According to ML-r²SCAN+rVV10, C19H17NS [P-1] has a shear elastic modulus of 4.81 GPa.